Calculated results with some random noise added

{"formula": "monoclinic HfO₂", "case": "(Sc_Hf + Cuᵢ) complex", "xc": "approximate HSE06", "donor level (+/0) above Ev [eV]": 2.85}
{"formula": "4H-SiC", "case": "V_C", "xc": "approximate HSE06", "acceptor ionization energy (0/-) [eV]": 2.69}